Task: estimate the ML-HSE06+SOC result for an In0.625Ga0.375As0.6875P0.3125/ZnxCd1−xSe (x = 0.1875) heterostructure, (001) orientation, at the in-plane lattice constant of In0.625Al0.375As.
Answer: estimated Eg(Zn0.1875Cd0.8125Se) 1.43 eV

Q: What does ML-HSE06+SOC give for a Si1−xGex (x = 0.34375)/AlAs1−xPx (x = 0.625) heterostructure, (001) orientation, at the in-plane lattice constant of GaAs?
A: The estimated Eg(AlAs0.375P0.625) is 1.80 eV.

Task: estimate the ML-HSE06+SOC result for AlAs/GaAs0.1875Sb0.8125 on MgS0.5Te0.5(110).
Answer: estimated Eg(GaAs0.1875Sb0.8125) 0.486 eV

Task: estimate the ML-HSE06+SOC result for an In0.5Al0.1875Ga0.3125As/AlxGa1−xAs (x = 0.1875) heterostructure, (001) orientation, at the in-plane lattice constant of InP.
Answer: estimated Eg(Al0.1875Ga0.8125As) 0.88 eV

Q: What does ML-HSE06+SOC give for ZnSe/Si0.625Ge0.375 on Si(110)?
A: The estimated Eg(Si0.625Ge0.375) is 0.85 eV.

Task: estimate the ML-HSE06+SOC result for a Si1−xGex (x = 0.3125)/Si1−xGex (x = 0.25) heterostructure, (110) orientation, at the in-plane lattice constant of Ge.
Answer: estimated Eg(Si0.75Ge0.25) 0.85 eV

Task: estimate the ML-HSE06+SOC result for Al0.9375Ga0.0625As0.1875Sb0.8125/MgSe0.25Te0.75 on ZnSe(001).
Answer: estimated Eg(MgSe0.25Te0.75) 1.63 eV

Task: estimate the ML-HSE06+SOC result for a CdS1−xSex (x = 0.1875)/GaP1−xSbx (x = 0.125) heterostructure, (001) orientation, at the in-plane lattice constant of InP.
Answer: estimated Eg(GaP0.875Sb0.125) 0.85 eV

Task: estimate the ML-HSE06+SOC result for a MgS1−xSex (x = 0.1875)/GaAs1−xPx (x = 0.8125) heterostructure, (001) orientation, at the in-plane lattice constant of GaAs.
Answer: estimated Eg(GaAs0.1875P0.8125) 1.68 eV

Task: estimate the ML-HSE06+SOC result for a Si1−xGex (x = 0.09375)/Sn1−xFex (x = 0.40625) heterostructure, (001) orientation, at the in-plane lattice constant of Ge.
Answer: estimated Eg(Sn0.59375Fe0.40625) 0.71 eV

Q: What does ML-HSE06+SOC give for an AlAs1−xPx (x = 0.9375)/InxAl1−xAs (x = 0.375) heterostructure, (001) orientation, at the in-plane lattice constant of GaAs?
A: The estimated Eg(In0.375Al0.625As) is 1.71 eV.

Task: estimate the ML-HSE06+SOC result for an InAs/Zn0.3125Cd0.25Mg0.4375Se heterostructure, (001) orientation, at the in-plane lattice constant of ZnTe.
Answer: estimated Eg(Zn0.3125Cd0.25Mg0.4375Se) 2.25 eV